Estimated by a model fitted to DFT

[estimated r²SCAN+rVV10] Gd₂Ti₂O₇(110)/BaGeF₆(112̄0): work of separation per unit area = 0.78 J/m^2
[estimated r²SCAN+rVV10] HfC(100)/HfRu(110): work of separation per unit area = 3.06 J/m^2
[estimated r²SCAN+rVV10] Pa(101)/LiZn(100): work of separation per unit area = 2.77 J/m^2
[estimated r²SCAN+rVV10] I4/mcm Co2B(211) on Pm-3m SrZrO3(100) (remark: this method failed a lab check: work of separation): work of separation per unit area = 1.3 J/m^2
[estimated r²SCAN+rVV10] MgCu₂(110)/LaSF(001) (remark: this method failed a lab check: work of separation): work of separation per unit area = 1.28 J/m^2
[estimated r²SCAN+rVV10] BeTe(110)/Rb₂PbCl₆(110): work of separation per unit area = 0.71 J/m^2
[estimated r²SCAN+rVV10] Pd₁₃Te₃(100)/NaCl(100) (remark: this method failed a lab check: work of separation): work of separation per unit area = 0.52 J/m^2
[estimated r²SCAN+rVV10] YAg(110)/Pd₄Se(001): work of separation per unit area = 3.87 J/m^2